# Output of a DFT surrogate for known or invented materials

(30-31) SrGa5 surface (P6/mmm); ML-r2SCAN+rVV10; work function: 3.78 eV
Ba3Ag3Ge2 (Cmcm); ML-r²SCAN; shear elastic modulus: 16.0 GPa